Crystal; Symmetry; Case; Functional; Remark; Result
Li2RaMg2SiTe2; Pm, No. 6; -; ML-r2SCAN meta-GGA; -; electronic part of the relative permittivity at the r²SCAN level 7.70
PtZnAl4As4; I-4, No. 82; Pt self-interstitial; ML-r2SCAN+rVV10 with HSE06 band edges; further charges may be stable; E(+/0) - E_VBM 0.34 eV
MgGe7Sb2N12; P21/m, No. 11; Mg vacancy, at the allowed chemical potentials that minimize its formation energy; ML-r2SCAN with HSE06 band edges; further charges may be stable; ΔH_f (E_F = E_VBM + E_g/2) 3.42 eV
amorphous La59Y41 oxide; -; -; ML-r2SCAN+rVV10; a learned potential made the glass; ΔE_form -3.71 eV atom⁻¹
rhombohedral YOF(0001) on cubic CdTe(111)B; -; -; ML-r2SCAN+rVV10; this method failed a lab check; work of interfacial separation 0.33 J m⁻²
As16IrPd3Au12; P2/m, No. 10; -; ML-r2SCAN meta-GGA; -; plasma energy ħω_p 3.84 eV
junction between In0.75Ga0.25As and GaAs grown on In0.1875Al0.8125As(001); -; -; ML-HSE06 + spin-orbit coupling; this method failed a lab check; barrier height for holes going from In0.75Ga0.25As to GaAs 0.13 eV
Cd4MgBe3Se8; C2; -; ML-r2SCAN+rVV10; -; elastic shear modulus 24.7 GPa
2L-Sb2SSe2; -; -; ML-r2SCAN+rVV10; this method failed a lab check; interlayer separation energy 0.300 J m⁻²
Cr5Si4; P41212, No. 92; -; ML-r2SCAN meta-GGA; -; B_0 122 GPa
ordered GaAs0.5P0.5; P-4m2, No. 115; C-on-As substitution; ML-HSE06 hybrid DFT; further charges may be stable; E(0/-) - E_VBM 0.02 eV
tetragonal RbN3(112) on top of monoclinic HgCdO2(100); -; -; ML-r2SCAN+rVV10 with HSE06 band edges; -; barrier height for holes going from RbN3 to HgCdO2 -0.07 eV
antifluorite K2Te(110) on CaFe2O4-type SrIn2O4(101), coincidence cell 2; -; -; ML-r2SCAN+rVV10; this method failed a lab check; work of interfacial separation 0.90 J m⁻²
CuMgTiS4; Fmmm, No. 69; -; ML-r2SCAN meta-GGA; -; plasma energy ħω_p 1.90 eV
YRuGe2; Immm, No. 71; -; ML-r2SCAN meta-GGA; -; estimated band-gap energy 0.00 eV
2L-Zn2In2Te5; -; -; ML-r2SCAN+rVV10; this method failed a lab check; interlayer separation energy 0.308 J m⁻²
junction between In0.4375Ga0.5625P0.3125Sb0.6875 and In0.625Al0.375As grown on InP(110); -; -; ML-HSE06 + spin-orbit coupling; this method failed a lab check; barrier height for holes going from In0.4375Ga0.5625P0.3125Sb0.6875 to In0.625Al0.375As 0.82 eV
amorphous silicon germanium boron oxide (Si0.71Ge0.25B0.04O1.98); -; -; ML-r2SCAN+rVV10; a learned potential made the glass; mass per unit volume 2.58 g/cm³
ReSi3/a-HfO2 gate stack; -; -; ML-r2SCAN meta-GGA; "a learned potential made the glass; this method failed a lab check"; EWF 3.83 eV
orthorhombic CuSbS2(001) on top of rhombohedral SbI3(0001); -; -; ML-r2SCAN+rVV10 with HSE06 band edges; -; barrier height for holes going from CuSbS2 to SbI3 0.74 eV
CaRhTiNbO6; R3, No. 146; -; ML-HSE06 hybrid DFT; without LO-TO splitting; maximum zone-center phonon frequency (no LO-TO splitting) 781 cm^-1
AlTe3P; P-1; interstitial Te; ML-r2SCAN+rVV10 with HSE06 band edges; further charges may be stable; E(+/0) - E_VBM 0.51 eV
BaSr2O3; P-3m1, No. 164; -; ML-GW (G₀W₀@r2SCAN); -; estimated band-gap energy 4.83 eV
chalcopyrite CuBS2(101) on top of tetragonal SnO2(100); -; -; ML-r2SCAN+rVV10 with HSE06 band edges; -; barrier height for holes going from CuBS2 to SnO2 2.63 eV
La3Cu2Sn3; Cmcm, No. 63; -; ML-r2SCAN meta-GGA; -; formation energy -0.69 eV atom⁻¹
C15H8O7S; C2/c; (10-1) surface, from the bulk band edges; ML-r2SCAN meta-GGA; -; E_vac − E_VBM 6.00 eV
Y3DyS6; P21/m; -; ML-r2SCAN meta-GGA; -; B_0 81 GPa
amorphous Si53K29Ni9Na9 oxide; -; -; ML-r2SCAN meta-GGA; a learned potential made the glass; zero-frequency dielectric constant 6.06
LaY7Tl8O24; Pnma; -; ML-HSE06 hybrid DFT; -; ε_∞ 4.82
LaCeZn6Ga2N9; P-1, No. 2; -; ML-r2SCAN meta-GGA; -; estimated band-gap energy 0.43 eV
junction between GaAs0.6875Sb0.3125 and AlAs0.125P0.875 grown on GaSb(001); -; -; ML-HSE06 + spin-orbit coupling; this method failed a lab check; barrier height for electrons going from GaAs0.6875Sb0.3125 to AlAs0.125P0.875 0.14 eV
BaAlSbS4; P21/m; -; ML-r2SCAN+rVV10; -; hole effective mass m_p* 1.63 m_e